These calculated values have been blurred a little, so none is exact.

For the upper bound on the 3D migration barrier for Mg_{i} diffusion in polar orthorhombic HfO2 (2+ charge state), the approximate DFT (r2SCAN) value is 4.0 eV.
We report the approximate r²SCAN+rVV10 with HSE06 band edges electron barrier from ZrSSe into ZnPS3 for a bilayer with ZnPS3 on top of ZrSSe as about 2.34 eV.
The short answer is that the approximate hybrid DFT (HSE06) metastable transition level ε(+1/0) measured from the VBM for a missing Ga atom neighboring a H interstitial defect in InGaZnO4 (P2/m, monoclinic, alloy with ordered site occupancy) (remark: the host may rearrange around v_Ga–H_i(+1); the host may rearrange around v_Ga–H_i(0)) is 1.3 eV.
The value we adopt for the approximate hybrid DFT (HSE06) migration energy (E_m) for three-dimensional transport of F_{i} diffusion in corundum Al2O3 (1- charge state) is about 2.88 eV.
The approximate r²SCAN+rVV10 data give the ideal work of separation for tetragonal Ca4Bi2O(001) on trigonal GeO2(10-11) as about 1.34 J/m².
